| formula | symmetry | method | cohesive energy [eV/atom] |
|---|---|---|---|
| hexagonal V3SiGe2 | P63/mmc, no. 194 | ML-r²SCAN | 4.7 |
| tetragonal La2NbRh3Bi4 | P-4m2, no. 115 | ML-r²SCAN | 4.5 |